* TeO2-BaO-HfO2-SiO2 glass (molar ratio 52:37:7:4): ML-r2SCAN with HSE06's shift (remark: a learned potential made the glass; this method failed a lab check) estimated Tauc band gap 3.85 eV